ML-HSE06 predicts that amorphous Mg62S24Y14 oxide (remark: a learned potential made the glass) has a predicted Eg including tail states of 5.24 eV.